Estimated by a model fitted to DFT

AlN (10-10) (P63mc)/FeAs2 (001) (Pnnm) interface / ML-r2SCAN+rVV10 / work of separation 2 J/m²
Ti (0001)/Ta-terminated Ta2B (001) (CuAl2 type) stack / ML-r2SCAN+rVV10 (remark: this method has passed no lab check, and failed one on pairs that react) / work of separation 4.7 J/m²
Pm-3m ErMg(100) on Fm-3m Li2S(110) / ML-r2SCAN+rVV10 (remark: this method failed a lab check: work of separation) / work of separation 1 J/m²
V3Si (100) (Pm-3n)/HfC (100) (Fm-3m) interface / ML-r2SCAN+rVV10 / work of separation 3.5 J/m²
Ir3Si4 (100) (Pnma)/CaNb2O4 (010) (Pbcm) interface / ML-r2SCAN+rVV10 (remark: this method failed a lab check: work of separation) / work of separation 1.5 J/m²
Y4C5 (110) (Pbam)/Ba2OTe (001) (P4/nmm) interface / ML-r2SCAN+rVV10 (remark: this method failed a lab check: work of separation) / work of separation 0.6 J/m²
F-43m BN(100) on Pnma PrScO3(101) / ML-r2SCAN+rVV10 / work of separation 2.9 J/m²
I4/m Nb5Se4(100) on P-62m Pd2Si(10-10) / ML-r2SCAN+rVV10 / work of separation 1.1 J/m²
HoS (100) (Fm-3m)/Si (111) (Fd-3m) interface / ML-r2SCAN+rVV10 (remark: this method failed a lab check: work of separation) / work of separation 1.6 J/m²
Zr3Si (100) (P42/n)/NaMgF3 (010) (Pnma) interface / ML-r2SCAN+rVV10 (remark: this method failed a lab check: work of separation) / work of separation 1.2 J/m²
Fd-3m LaNi2(100) on P63/mmc Ti(10-11) / ML-r2SCAN+rVV10 / work of separation 3.5 J/m²
Ti (0001)/VB (111) (CrB type) stack / ML-r2SCAN+rVV10 (remark: this method has passed no lab check, and failed one on pairs that react) / work of separation 5.4 J/m²
P4/mmm NbRu(110) on P-3m1 Sc2C(01-11) / ML-r2SCAN+rVV10 / work of separation 3.4 J/m²
Pb(001) on TaC(110) (rock salt structure) / ML-r2SCAN+rVV10 (remark: this method has passed no lab check, and failed one on pairs that react) / work of separation 2.1 J/m²
Ge (110) (Fd-3m)/Ca2SnO4 (101) (Pbam) interface / ML-r2SCAN+rVV10 / work of separation 1 J/m²
Fd-3m MgSc2S4(110) on Fm-3m SrO(100) / ML-r2SCAN+rVV10 / work of separation 0.9 J/m²
CuAl2 (101) (I4/mcm)/MgAl2C2 (0001) (P-3m1) interface / ML-r2SCAN+rVV10 (remark: this method failed a lab check: work of separation) / work of separation 1.5 J/m²
Mo (110)/YB-terminated YB2 (11−21) (aluminium diboride type) stack / ML-r2SCAN+rVV10 (remark: this method has passed no lab check, and failed one on pairs that react) / work of separation 4.3 J/m²
KZnF3 (110) (Pm-3m)/CaI2 (0001) (P-3m1) interface / ML-r2SCAN+rVV10 / work of separation 0.2 J/m²
ZrSi2 (001) (Cmcm)/BaO2 (001) (I4/mmm) interface / ML-r2SCAN+rVV10 (remark: this method failed a lab check: work of separation) / work of separation 1.4 J/m²
Pnma Na2S5(110) on Fd-3m MgAl2O4(110) / ML-r2SCAN+rVV10 / work of separation 0.8 J/m²
Fm-3m CoSi2(110) on Fm-3m NaF(100) / ML-r2SCAN+rVV10 (remark: this method failed a lab check: work of separation) / work of separation 0.4 J/m²
P-6m2 ZrTe(10-11) on Fm-3m Al(111) / ML-r2SCAN+rVV10 / work of separation 2.1 J/m²
TaAs (001) (I41md)/Rb2SnCl6 (100) (Fm-3m) interface / ML-r2SCAN+rVV10 (remark: this method failed a lab check: work of separation) / work of separation 0.1 J/m²